{"compound": "B3H17C2N4", "space_group": "#7", "method": "ML-r2SCAN+SOC", "conduction spin splitting [meV]": 0.0}